Machine-learning estimates, not calculations

Calculations on monoclinic Ba₃P₁₄(010) covered by cubic ruthenium aluminide (100) with ML-estimated r2SCAN+rVV10 (remark: this method failed a lab check: work of separation) yield a separation work of 4 J m-2.
Calculations on perovskite lanthanum rhodate (001) covered by hexagonal calcium monophosphide (10-10) with ML-estimated r2SCAN+rVV10 yield a separation work of 2.5 J m-2.
With ML-estimated r2SCAN+rVV10, we obtain for rhombohedral calcium carbonate (10-14) covered by tetragonal NiSi₃P₄(100) a separation work of 0.3 J m-2.
With ML-estimated r2SCAN+rVV10, we obtain for P4/mmm CuAu(101) on P63/mmc CuS(0001) a separation work of 1.6 J m-2.
With ML-estimated r2SCAN+rVV10, we obtain for Pnnm CrB4(001) on P-31m Ta2N(11-2-1) a separation work of 4.5 J m-2.
Calculations on Fm-3m NiSi2(111) on P63/mmc Zr(10-10) with ML-estimated r2SCAN+rVV10 yield a separation work of 3.6 J m-2.
With ML-estimated r2SCAN+rVV10, we obtain for tetragonal copper aluminum diselenide (101) covered by orthorhombic Sr₂In₂O₅(100) a separation work of 2.5 J m-2.
Calculations on perovskite neodymium scandate (101) covered by cubic ZrIr₃(100) with ML-estimated r2SCAN+rVV10 (remark: this method failed a lab check: work of separation) yield a separation work of 2.5 J m-2.
With ML-estimated r2SCAN+rVV10, we obtain for Fm-3m Pb(100) on C2/c Cu6Sn5(100) a separation work of 1.2 J m-2.
With ML-estimated r2SCAN+rVV10, we obtain for C15 LuIr₂(110) covered by cubic HfW₂(100) a separation work of 5.4 J m-2.
Calculations on CuZn(110) on top of niobium disilicide (11−21) with ML-estimated r2SCAN+rVV10 (remark: this method has passed no lab check, and failed one on pairs that react) yield an ideal work of separation (W_sep) of 2.8 J m-2.
With ML-estimated r2SCAN+rVV10, we obtain for hexagonal cobalt(10-10) covered by cubic LaRh₂(100) a separation work of 3.2 J m-2.